Surrogate-model predictions

Formula & Space group & System & Method & Result \\
\hline
In$_{4}$As$_{2}$O$_{9}$ & #122 & - & ML-DFT-r2SCAN & κ$_{L}$ (avg., isotopically pure, 300 K, r2SCAN-BTE) 2.61 W/mK \\
Ra2SiO4 & C2/m & at 300 K & ML-r²SCAN+rVV10 & isotope-pure lattice thermal conductivity (LTC) 1.35 W/mK \\
Al$_{3}$SbTe$_{6}$ & #1 & calculated at 300 K & ML-r²SCAN+rVV10 & isotope-pure lattice thermal conductivity (LTC) 1.08 W/mK \\
Mg(OH)2 & P-3m1 & temperature: 300 & ML-DFT-r2SCAN & κ$_{L}$ (avg., isotopically pure, 300 K, r2SCAN-BTE) 17.3 W/mK \\